Estimates for ideal, clean interfaces

R-3m NaTmS2(10-14) on F-43m CdTe(110) was studied in ML-r²SCAN+rVV10, where its work of separation per unit area equals 0.35 J m-2.